formula	space group	case	theory	electron work function [eV]
HfRu3Ga2	P-3m1, #164	(10-10) surface	ML-DFT (r2SCAN)	4.4
TiGe2Ni9	P4/mmm	(113) surface	ML-DFT-PBEsol	4.9